Machine-learning estimates for real and hypothetical materials (not calculations):

[ML-r2SCAN+rVV10] amorphous In34Mg14S35Se17 (remark: a learned potential made the glass): formation energy relative to the pure elements = -0.83 eV/atom
[ML-r2SCAN+rVV10] amorphous Mg35Se35Te30 (remark: a learned potential made the glass): formation energy relative to the pure elements = -0.73 eV/atom